Estimated by a model fitted to DFT

When a nearest-neighbor C(Si)–Li(Si) pair in quartz (SiO2) (P3221) is calculated with ML-estimated DFT-HSE06, the binding energy (positive if they attract) (C_Si(0) + Li_Si(+1) → C_Si–Li_Si(+1)) is 1.49 eV. When a nearest-neighbor Ag(C)–F(Si) pair in 4H-SiC is calculated with ML-estimated DFT-HSE06, the binding energy (positive if they attract) (Ag_C(+1) + F_Si(+1) → Ag_C–F_Si(+2)) is 3.53 eV. We ran ML-DFT-HSE06 on a nearest-neighbor Ca(Hf)–Ca(Hf) pair in monoclinic HfO2 and found that its binding energy (positive if they attract) (Ca_Hf(0) + Ca_Hf(0) → Ca_Hf–Ca_Hf(0)) is 0.58 eV. When a nearest-neighbor Cl(i)–Co(i) pair in Si-I is calculated with estimated DFT-HSE06, the binding energy (positive if they attract) (Cl_i(0) + Co_i(+1) → Cl_i–Co_i(+1)) is 0.5 eV. We ran ML-DFT-HSE06 on a nearest-neighbor Cl(N)–O(i) pair in alpha-GaN and found that its binding energy (positive if they attract) (between neutral defects) is 3.36 eV.